Estimated by a model fitted to DFT

crystal  method  remark  result
P42/mnm IrO2(100) on C2/m CuNbO3(110)  estimated r2SCAN+rVV10  this method failed a lab check: work of separation  work of separation (WoS) 1.96 J/m2
iron palladium (101) (P4/mmm)/NbPd3(001) (I4/mmm) stack  estimated r2SCAN+rVV10  -  work of separation (WoS) 4.08 J/m2
P63/mmc WB2(10-12) on Fm-3m ScSb(100)  estimated r2SCAN+rVV10  -  work of separation (WoS) 2.13 J/m2
Fm-3m YSe(100) on R-3m Ba2NF(0001)  estimated r2SCAN+rVV10  this method failed a lab check: work of separation  work of separation (WoS) 0.97 J/m2
lithium orthotantalate (001) (C2/c)/silicon diselenide (010) (Ibam) stack  estimated r2SCAN+rVV10  -  work of separation (WoS) 0.31 J/m2
BaMoO3(110) (Pm-3m)/bismuth oxyselenide (103) (I4/mmm) stack  estimated r2SCAN+rVV10  this method failed a lab check: work of separation  work of separation (WoS) 1.44 J/m2
vanadium diboride (10-11) (P6/mmm)/platinum monogermanide (101) (Pnma) stack  estimated r2SCAN+rVV10  -  work of separation (WoS) 2.41 J/m2
tungsten(100) (Im-3m)/LuRh2(100) (Fd-3m) stack  estimated r2SCAN+rVV10  -  work of separation (WoS) 5.33 J/m2
nickel monoaluminide (110) (Pm-3m)/SrPd2(110) (Fd-3m) stack  estimated r2SCAN+rVV10  -  work of separation (WoS) 2.73 J/m2
strontium(111) on fluorite-structured ceria(110)  estimated r2SCAN+rVV10  this method failed a lab check: a work of adhesion's change between two substrates  interfacial cleavage energy 2.18 J/m2
Fd-3m LaNi2(100) on P6/mmm BaAg5(11-21)  estimated r2SCAN+rVV10  -  work of separation (WoS) 2 J/m2
ZrRu(110) (Pm-3m)/molybdenum disulfide (0001) (P6_3/mmc) stack  estimated r2SCAN+rVV10  this method failed a lab check: work of separation  work of separation (WoS) 1.59 J/m2